Estimated by a model fitted to DFT

crystal; theory; remark; work of separation [J/m²]
AlInP2(001) [zincblende (100)] covered by NdPt2(100); ML-estimated r2SCAN+rVV10; this method failed a lab check: work of separation; 2.58
ZrW2(110) covered by Na(110); ML-estimated r2SCAN+rVV10; -; 1.44
YF3(010) covered by SiC(110) (F-43m); ML-estimated r2SCAN+rVV10; -; 1.64
ZnO(10-10) covered by Nb5B6(010); ML-estimated r2SCAN+rVV10; this method failed a lab check: work of separation; 2.59
NbP(103) covered by Ni3B(011); ML-estimated r2SCAN+rVV10; -; 3.88
LiI(100) covered by SrO(100); ML-estimated r2SCAN+rVV10; -; 0.51
PbClF(001) covered by YSi(001); ML-estimated r2SCAN+rVV10; this method failed a lab check: work of separation; 0.91
Ca3BiN(110) covered by cubic HfO2(110); ML-estimated r2SCAN+rVV10; -; 1.26
Im-3m Nb(100) on Pm-3m Sr3SnO(110); ML-estimated r2SCAN+rVV10; -; 1.25
BaTiSi3O9(0001) covered by TmIn3(111); ML-estimated r2SCAN+rVV10; this method failed a lab check: work of separation; 1.91
AgInSe2(101) covered by Hf(10-11); ML-estimated r2SCAN+rVV10; this method failed a lab check: work of separation; 2.56
Ti2AlN(0001) covered by Hf3Si2(111); ML-estimated r2SCAN+rVV10; -; 4.33
Sr(001)/TiB(101) interface; ML-estimated r2SCAN+rVV10; this method has passed no lab check, and failed one on pairs that react; 1.87
Ca3SnO(110) covered by MgAg(100); ML-estimated r2SCAN+rVV10; this method failed a lab check: work of separation; 1.41
Y2Si2O7(110) covered by NaYS2(0001); ML-estimated r2SCAN+rVV10; -; 0.66
Zr5Si3(0001) covered by Co2MnSi(111); ML-estimated r2SCAN+rVV10; -; 4.1
CuZn(110)/VN(001) interface; ML-estimated r2SCAN+rVV10; this method has passed no lab check, and failed one on pairs that react; 1.55
Cr5B3(112) covered by ZrAl3(001); ML-estimated r2SCAN+rVV10; -; 3.95
Sr2Nb2O7(010) covered by Ge(100); ML-estimated r2SCAN+rVV10; -; 0.5
rhombohedral GeTe(11-20) covered by Nb5Se4(100); ML-estimated r2SCAN+rVV10; this method failed a lab check: work of separation; 0.27
P21212 Pd7Se4(110) on P63/mmc Ta2GaC(0001); ML-estimated r2SCAN+rVV10; -; 4.09
CoAl(110) covered by LaSn3(100); ML-estimated r2SCAN+rVV10; -; 2.39
La(111)/B-terminated TiB2(0001) interface; ML-estimated r2SCAN+rVV10; this method has passed no lab check, and failed one on pairs that react; 4.52
Pm-3m LaPd3(111) on P6/mmm ThNi2(10-11); ML-estimated r2SCAN+rVV10; -; 2.66